At the ML-HSE06 level, Rb2KNpCl6 in P21/c shows a predicted band gap of 3.9 eV.